{"compound": "Ga2SrF12", "space_group": "P-4m2, No. 115", "method": "ML-r2SCAN+rVV10", "hole mass [m_e]": 8}
{"compound": "C12H10Ti3I3N6", "space_group": "R3", "method": "ML-r2SCAN+rVV10", "hole mass [m_e]": 13}
{"compound": "YAgF4", "space_group": "P4/mmm, No. 123", "method": "ML-DFT (r2SCAN)", "hole mass [m_e]": 8}
{"compound": "Ta2LiO4N", "space_group": "P63/mmc, No. 194", "method": "ML-DFT (r2SCAN)", "hole mass [m_e]": 2.4}
{"compound": "MgRb3Br5", "space_group": "I4/mcm, No. 140", "method": "ML-r2SCAN+rVV10", "hole mass [m_e]": 3}
{"compound": "Y17Bi6InO36", "space_group": "P1", "method": "ML-DFT (r2SCAN)", "hole mass [m_e]": 5}
{"compound": "Ca3(AsO4)2 (calcium arsenate)", "space_group": "C2/c, No. 15", "method": "ML-DFT (r2SCAN)", "hole mass [m_e]": 6}
{"compound": "NbMg2LaN4", "space_group": "Pmn21, No. 31", "method": "ML-DFT (r2SCAN)", "hole mass [m_e]": 2.0}